crystal, space group, system, functional, remark, transition level above valence band (0/-1) [eV]
ZrS3, Cmcm, I_S defect, ML-HSE, further charges may be stable, 1.70
ZrSiO4, I41/amd, Sc on Zr's site, ML-PBE0, further charges may be stable, 0.92
Ga5BeSiBAs8, P-42m, Va_Be defect, ML-HSE, further charges may be stable, 0.10
SbPO4, P21/m, N on O's site, ML-r2SCAN+rVV10 with HSE06 band edges, further charges may be stable, 1.45